Machine-learning estimates for materials that may not exist (not calculations)

[ML-r2SCAN] SnSrCu2Se2F2 in P4mm: largest thin-film piezoelectric coefficient e_31,f = 0.4 C/m²
[ML-r2SCAN] LaY3Pr4O12 in Pm: largest thin-film piezoelectric coefficient e_31,f = 0.31 C/m²
[ML-r²SCAN+rVV10 and r²SCAN] Hf3Ga6SnGe3Se11 in Cm: largest thin-film piezoelectric coefficient e_31,f = 0.36 C/m²
[ML-r²SCAN+U and HSE06] TiV3CrGaO13 in Pc, No. 7: largest thin-film piezoelectric coefficient e_31,f = 0.6 C/m²
[ML-r2SCAN] Na11Ca11Lu3As2P12 in Pna21: largest thin-film piezoelectric coefficient e_31,f = 0.21 C/m²
[ML-r2SCAN] ordered Na0.5Li0.5MgP in F-43m, No. 216: largest thin-film piezoelectric coefficient e_31,f = 0.10 C/m²
[ML-r2SCAN] Cu2ZnSiTe2Se2 in Fmm2: largest thin-film piezoelectric coefficient e_31,f = 0.08 C/m²
[ML-r2SCAN] MgCd3Se4 in I-42m: largest thin-film piezoelectric coefficient e_31,f = 0.24 C/m²
[ML-r2SCAN] ordered CuGa0.5Al0.5S2 in I-4, No. 82: largest thin-film piezoelectric coefficient e_31,f = 0.12 C/m²
[ML-r²SCAN+rVV10 and r²SCAN] Mg4MnTe5 in I-4, No. 82: largest thin-film piezoelectric coefficient e_31,f = 0.12 C/m²
[ML-r2SCAN] LiMg4SbO7 in P6_3mc, No. 186: largest thin-film piezoelectric coefficient e_31,f = 0.4 C/m²
[ML-r2SCAN] Ba3Al3SbSi2O14 in P321, No. 150: largest thin-film piezoelectric coefficient e_31,f = 0.6 C/m²
[ML-r2SCAN] Cd3Ga2S6 in R3, No. 146: largest thin-film piezoelectric coefficient e_31,f = 0.30 C/m²
[ML-r²SCAN+rVV10 and r²SCAN] Sb2O2(SO4) in P2_12_12, No. 18: largest thin-film piezoelectric coefficient e_31,f = 0.31 C/m²
[ML-r2SCAN] BeGeSbP in Cc: largest thin-film piezoelectric coefficient e_31,f = 0.16 C/m²
[ML-r2SCAN] CaZn3S4 in Pm, No. 6: largest thin-film piezoelectric coefficient e_31,f = 0.5 C/m²
[ML-r²SCAN and PBEsol+U] Ag2CoAsS4 in I-42m, No. 121: largest thin-film piezoelectric coefficient e_31,f = 0.24 C/m²
[ML-r2SCAN] LaY15O24 in C2: largest thin-film piezoelectric coefficient e_31,f = 0.04 C/m²
[ML-r2SCAN] LaZnO3 in Ama2, No. 40: largest thin-film piezoelectric coefficient e_31,f = 0.7 C/m²
[ML-r2SCAN] Sr2Zn2CoO5 in P3m1, No. 156: largest thin-film piezoelectric coefficient e_31,f = 1.1 C/m²
[ML-r2SCAN] Ca5Hf3F22 in P2_12_12, No. 18: largest thin-film piezoelectric coefficient e_31,f = 0.12 C/m²
[ML-r²SCAN+rVV10 and r²SCAN] Cs4KCdSbTe2 in C222_1, No. 20: largest thin-film piezoelectric coefficient e_31,f = 0.11 C/m²
[ML-r2SCAN] Na3Sr3Mg2InP8 in P6_3mc, No. 186: largest thin-film piezoelectric coefficient e_31,f = 0.16 C/m²
[ML-r2SCAN] BeSiAsP in I2_12_12_1, No. 24: largest thin-film piezoelectric coefficient e_31,f = 0.19 C/m²